Note: every value here is a machine-learned estimate of the named method's result; none was calculated or measured. Some random noise has been added.

Density functional theory with estimated r2SCAN puts the minimum segregation energy (interface minus semiconductor interior, at the most favourable site) for a substitutional Se atom sitting between the Tl film and the Si(001) surface (remark: an idealized interface) at -2.7 eV.
The estimated r2SCAN+rVV10 value of the relaxed separation work for Pd(111)/baddeleyite-type ZrO2(-111) with 2.3 atoms/nm² of S between film and substrate (remark: this method failed a lab check: a work of adhesion's change between two substrates) is 0.89 J/m2.
System: the 1NN complex of Na substituting for Ge with the Na-on-Ge substitution in germanium (remark: all defects neutral); functional: estimated HSE06; pair binding energy: 2.33 eV.
According to estimated r2SCAN+rVV10, the work of separation (relaxed, with the impurity staying on whichever surface gives the lower energy) for the CuZn(110)/CoSi2(111) (fluorite structure) interface with 9.2e14 atoms/cm² of F (remark: this method has passed no lab check, and failed one on pairs that react) equals about 0.7 J/m².
Using estimated r2SCAN+rVV10, we find that the film-substrate work of separation (including relaxation, with the impurity remaining on the surface where it is more stable) for the Au(001)/Si-ended FeSi-type CoSi(111) junction incorporating 11.3 F atoms per square nanometre (remark: this method has passed no lab check, and failed one on pairs that react) is about 0.52 J/m2.
We consider the first-neighbour pair formed by Ru at a site normally held by Ge and As occupying one Ge site in SiGe, for which the estimated HSE06 binding energy (separated minus paired, all defects neutral) is 1.3 eV.
Modelling a layer of Cd(0001) on a substrate of Al2O3(100) (β-gallia structure) with F at a dose of 1.0e15 cm^-2 sandwiched between them (remark: this method failed a lab check: a work of adhesion's change between two substrates) with estimated r2SCAN+rVV10, one finds that the relaxed adhesion energy (work per area to split the interface, minimized over which surface keeps the impurity) is 1.20 J/m².
Note on the interface between Ru(0001) and Ta2O5(100) (B-type pentoxide structure) containing N at 6.2 atoms per nm² (remark: not checked against measurements): relaxed work of separation (cost per unit area of detaching the film, with the impurity on the more favourable face) with estimated r2SCAN is 0.7 J/m2.
Question: For the Rh(111)/rutile-type TiO2(101) interface after the addition of 11.0 atoms of H per square nanometre (remark: not checked against measurements), what is the relaxed separation energy per unit area in estimated r2SCAN? Answer: 0.0 J/m2.
The estimated HSE06 binding energy (neutral pair relative to its separate neutral parts, positive if bound) for a pair of adjacent defects in ZrSiO4 (I41/amd) comprising the B interstitial and the Au interstitial is 2.5 eV.
Applied to the Al(111)/V-ended VB2(0001) (aluminium diboride structure) boundary decorated with Ti at 0.67 monolayer coverage (remark: not checked against measurements), estimated r2SCAN gives the relaxed work of separation as about 4.27 J/m².
The estimated HSE06 data give the pair stabilization energy (energy saved by combining two neutral defects into a neutral complex) for a single Zn atom replacing Sc in the first coordination shell of N occupying one O site in Sc2O3 as about 0.3 eV.
The short answer is that the estimated r2SCAN work of separation after relaxation for Ir(001) in contact with bismite-type Bi2O3(010) across an interface containing H at an areal density of 3.3 nm^-2 (remark: not checked against measurements) is 0.5 J/m2.
Checked the estimated HSE06 defect-pair binding energy (all species neutral, positive for attraction) for the nearest-neighbour configuration of a single As vacancy and substitutional Zn on the In site in InGaAs2 and got 0.79 eV.
